Estimated by a model fitted to DFT

compound & functional & remark & work of separation [J/m²] \\
\hline
SrAg₅ (0001)/NdGaO₃ (110) & ML-estimated r2SCAN+rVV10 & this method failed a lab check: work of separation & 1.18 \\
NbGa₃ (112)/Y₂C (101̄4) & ML-estimated r2SCAN+rVV10 & - & 2.34 \\
FeGa₃ (101)/MgCl₂ (0001) & ML-estimated r2SCAN+rVV10 & - & 0.21 \\
ZrNi₃ (0001)/ScB₂ (0001) & ML-estimated r2SCAN+rVV10 & - & 5.72 \\
Cmcm LaRh(010) on P63/mmc Al5C3N(0001) & ML-estimated r2SCAN+rVV10 & this method failed a lab check: work of separation & 1.12 \\
film of Cu (001) on monazite-type LaPO₄ (001) & ML-estimated r2SCAN+rVV10 & this method failed a lab check: a work of adhesion's change between two substrates & 0.79 \\
Ba₂ZnO₃ (001)/GaP (110) & ML-estimated r2SCAN+rVV10 & - & 1.36 \\
HfTe₂ (0001)/Ta₃B₂ (111) & ML-estimated r2SCAN+rVV10 & - & 1.35 \\